{"compound": "Li(110) on TaN-ended Ta2N(10−11) (ε-Fe2N structure)", "method": "ML-r2SCAN+rVV10", "remark": "this method failed a lab check", "work of separation [J/m²]": 2.1}
{"compound": "film of TiN (001) on rutile-structured SnO2 (101)", "method": "ML-r2SCAN+rVV10", "remark": "this method failed a lab check", "work of separation [J/m²]": 2.2}
{"compound": "BaSrPdZn", "space_group": "No. 160", "method": "ML-r2SCAN+rVV10", "plasma frequency [eV]": 3.1}
{"compound": "a-Ti0.9Hf0.1O2/InGaP2", "method": "ML-r2SCAN with hybrid band edges", "remark": "a learned potential made the glass; this method failed a lab check", "electron barrier [eV]": 0.7}